A fitted model's guesses for materials that may not exist

When tungsten dissolved at low concentration in fcc Cu is calculated with ML-DFT-r2SCAN, the enthalpy of dissolution of the solute from its elemental form is 2.58 eV. When a dilute Hg solute in Sb (R-3m) is calculated with ML-r²SCAN+rVV10, the enthalpy of dissolution of the solute from its elemental form is 0.49 eV. We ran ML-DFT-r2SCAN on strontium dissolved at low concentration in Zn (No. 223) and found that its enthalpy of dissolution of the solute from its elemental form is 0.80 eV. We ran ML-DFT-r2SCAN on a dilute Pd solute in Rh (Fm-3m) and found that its enthalpy of dissolution of the solute from its elemental form is 0.32 eV. When iron dissolved at low concentration in Nb (No. 229) is calculated with ML-DFT-r2SCAN, the enthalpy of dissolution of the solute from its elemental form is 0.38 eV. When oxygen dissolved at low concentration in fcc Pt is calculated with ML-DFT-r2SCAN, the enthalpy of dissolution of the solute from its elemental form is 1.28 eV. When hydrogen dissolved at low concentration in fcc Pd is calculated with ML-DFT-r2SCAN, the enthalpy of dissolution of the solute from its elemental form is 0.28 eV.